Machine-learning estimates for real and hypothetical materials.

When Sb(0001) on YF3(010) (β-YF3 structure) is calculated with ML-r2SCAN+rVV10 with HSE06 band edges, the electron barrier is 4.0 eV.
When Ti3SBr4F3 (space group P3) is calculated with ML-r2SCAN+U+rVV10, the estimated band gap is 1.5 eV.